Ge3O2 (space group R-3c) was studied in ML-DFT (r2SCAN), where its bulk modulus B equals 59 GPa.
Within ML-r2SCAN+rVV10, Y2AgAuS4 (space group P-6m2) is found to have a bulk modulus B of 60 GPa.
Within ML-DFT (r2SCAN), Sr3ZrScP3Ru2 (space group R3m) is found to have a bulk modulus B of 67 GPa.
Within ML-DFT (r2SCAN), ScLuTe2 (space group R-3m) is found to have a bulk modulus B of 68 GPa.